## melt-quenched amorphous (SnO₂)₀.₇₂₆(In₂O₃)₀.₁₇₂(Ga₂O₃)₀.₁₀₂
ML-r²SCAN+rVV10 results
remark: a learned potential made the glass
ρ: 6.5 g cm⁻³

## a-Ca₇₇Cu₁₄Mo₉
ML-DFT (r2SCAN) results
remark: a learned potential made the glass
ρ: 2.3 g cm⁻³

## a-Pt₅₀Co₂₉W₂₁
ML-DFT (r2SCAN) results
remark: a learned potential made the glass
ρ: 15.6 g cm⁻³

## a-Nb₆₁Zr₃₉
ML-DFT (r2SCAN) results
remark: a learned potential made the glass
ρ: 7.5 g cm⁻³

## amorphous Ti42Zr42Ta10La6 oxide
ML-r²SCAN+rVV10 results
remark: a learned potential made the glass
ρ: 5.3 g cm⁻³

## melt-quenched amorphous (In₂O₃)₀.₆₁₇(Ga₂O₃)₀.₁₂₂(SnO₂)₀.₂₆₁
ML-r²SCAN+rVV10 results
remark: a learned potential made the glass
ρ: 6.7 g cm⁻³

## melt-quenched amorphous W₄₅Si₂₂Sb₁₁Se₂₂
ML-r²SCAN+rVV10 results
remark: a learned potential made the glass
ρ: 10.3 g cm⁻³

## melt-quenched amorphous 57.5P₂O₅·42.5HfO₂
ML-r²SCAN+rVV10 results
remark: a learned potential made the glass
ρ: 3.9 g cm⁻³

## melt-quenched amorphous 33.3Ga₂O₃·48.5SnO₂·18.2Al₂O₃
ML-r²SCAN+rVV10 results
remark: a learned potential made the glass
ρ: 5.4 g cm⁻³

## a-Fe₅₈Co₂₂B₁₀P₁₀
ML-DFT (r2SCAN) results
remark: a learned potential made the glass
ρ: 7.5 g cm⁻³

## melt-quenched amorphous Ge₂₆Si₁₉Te₃₀Se₂₅
ML-r²SCAN+rVV10 results
remark: a learned potential made the glass
ρ: 4.5 g cm⁻³

## melt-quenched amorphous Ge₁₅As₈Se₇₇
ML-r²SCAN+rVV10 results
remark: a learned potential made the glass
ρ: 4.2 g cm⁻³

## amorphous Al52Zr40Hf8 oxide
ML-r²SCAN+rVV10 results
remark: a learned potential made the glass
ρ: 4.9 g cm⁻³

## amorphous La39N38Hf23 oxide
ML-r²SCAN+rVV10 results
remark: a learned potential made the glass
ρ: 6.2 g cm⁻³

## melt-quenched amorphous 60.3HfO₂·33.9SiO₂·5.8Al₂O₃
ML-r²SCAN+rVV10 results
remark: a learned potential made the glass
ρ: 6.5 g cm⁻³

## melt-quenched amorphous 40.8Al₂O₃·42.3SiO₂·16.9MgO
ML-r²SCAN+rVV10 results
remark: a learned potential made the glass
ρ: 2.9 g cm⁻³

## amorphous Co54La46 oxide
ML-r²SCAN+rVV10 results
remark: a learned potential made the glass
ρ: 6.1 g cm⁻³

## amorphous Zn47Si37Y16 oxide
ML-r²SCAN+rVV10 results
remark: a learned potential made the glass
ρ: 4.2 g cm⁻³

## amorphous Co59Hf33Ta8 oxide
ML-r²SCAN+rVV10 results
remark: a learned potential made the glass
ρ: 7.6 g cm⁻³

## melt-quenched amorphous 68.4ZnO·15.8In₂O₃·15.8Al₂O₃
ML-r²SCAN+rVV10 results
remark: a learned potential made the glass
ρ: 5.3 g cm⁻³

## a-Zr₅₃Ti₁₄B₃₃
ML-DFT (r2SCAN) results
remark: a learned potential made the glass
ρ: 5.9 g cm⁻³

## melt-quenched amorphous 29Bi₂O₃·55.5SiO₂·15.5TiO₂
ML-r²SCAN+rVV10 results
remark: a learned potential made the glass
ρ: 5.7 g cm⁻³

## melt-quenched amorphous 30.7La₂O₃·60.1SiO₂·9.2TiO₂
ML-r²SCAN+rVV10 results
remark: a learned potential made the glass
ρ: 4.6 g cm⁻³

## melt-quenched amorphous Nb₃₁S₆₉
ML-r²SCAN+rVV10 results
remark: a learned potential made the glass
ρ: 3.7 g cm⁻³

## amorphous Au60P40 oxynitride with 27% N
ML-r²SCAN+rVV10 results
remark: a learned potential made the glass
ρ: 6.6 g cm⁻³

## a-Co₇₀La₁₈Hf₁₂
ML-DFT (r2SCAN) results
remark: a learned potential made the glass
ρ: 8.9 g cm⁻³

## amorphous Ge13Te32Se37S18
ML-r²SCAN+rVV10 results
remark: a learned potential made the glass
ρ: 4.5 g cm⁻³

## melt-quenched amorphous Ga₁₂Sb₂₈Te₄₁S₁₉
ML-r²SCAN+rVV10 results
remark: a learned potential made the glass
ρ: 5.3 g cm⁻³

## amorphous Mg77Ba20Ag3 oxide
ML-r²SCAN+rVV10 results
remark: a learned potential made the glass
ρ: 3.9 g cm⁻³

## melt-quenched amorphous 57.9La₂O₃·29Nb₂O₅·13.1WO₃
ML-r²SCAN+rVV10 results
remark: a learned potential made the glass
ρ: 5.9 g cm⁻³

## melt-quenched amorphous La₀.₃₄Zr₀.₃₃Hf₀.₁₈Mg₀.₁₅O₁.₂₄₃N₀.₂₉₂
ML-r²SCAN+rVV10 results
remark: a learned potential made the glass
ρ: 6.3 g cm⁻³

## amorphous In56Zn22Sb22 oxide
ML-r²SCAN+rVV10 results
remark: a learned potential made the glass
ρ: 6.5 g cm⁻³